Estimated by a model fitted to DFT

Calculations on Fm3̄m Mg₂Ge(110) covered by P6/mmm AlB₂(101̄1) with ML-r²SCAN+rVV10 (remark: this method failed a lab check: work of separation) yield a work of separation W_sep of 1.35 J/m^2.
With ML-r²SCAN+rVV10, we obtain for Pm3̄m Na₃OCl(110) covered by Fm3̄m SrS(100) a work of separation W_sep of 0.53 J/m^2.
With ML-r²SCAN+rVV10, we obtain for P6₃/mmc WSe₂(0001) covered by P4₂/mnm V₈N(100) (remark: this method failed a lab check: work of separation) a work of separation W_sep of 1.52 J/m^2.
With ML-r²SCAN+rVV10, we obtain for P2₁/m PbTi₃O₇(001) covered by P3̄m1 ZrS₂(0001) a work of separation W_sep of 0.43 J/m^2.
Calculations on P4̄3m Cu₃TaTe₄(100) covered by Fd3̄m Ge(100) with ML-r²SCAN+rVV10 yield a work of separation W_sep of 0.79 J/m^2.
Calculations on Pbca PdSe₂(001) covered by I4̄3m Li₃NbO₄(100) with ML-r²SCAN+rVV10 yield a work of separation W_sep of 0.43 J/m^2.
Calculations on Pm-3m Ti3AlN(110) on P42/nmc HfO2(100) with ML-r²SCAN+rVV10 (remark: this method failed a lab check: work of separation) yield a work of separation W_sep of 2.65 J/m^2.
Calculations on C2/m Y₂Si₂O₇(110) covered by Fm3̄m NiSi₂(111) with ML-r²SCAN+rVV10 (remark: this method failed a lab check: work of separation) yield a work of separation W_sep of 0.97 J/m^2.
Calculations on Pm3̄m LiTl(110) covered by Fm3̄m YP(100) with ML-r²SCAN+rVV10 yield a work of separation W_sep of 0.85 J/m^2.
With ML-r²SCAN+rVV10, we obtain for Pnma SrZrO₃(010) covered by P4̄2m AgIn₅Se₈(001) a work of separation W_sep of 0.66 J/m^2.
With ML-r²SCAN+rVV10, we obtain for Li(110) on YAlO3(001) (orthorhombic perovskite structure) (remark: this method failed a lab check: a work of adhesion's change between two substrates) a work of separation W_sep of 1.35 J/m^2.
With ML-r²SCAN+rVV10, we obtain for Pbcn V2C(111) on Im-3m Nb(100) a work of separation W_sep of 4.6 J/m^2.